crystal	space group	theory	ε_inf
cubic GaO₆Ra₂Sb	Fm3̄m, no. 225	ML-HSE06	4.35
tetragonal Nb₇O₂₀Sb	P4/n, no. 85	ML-r2SCAN	5.24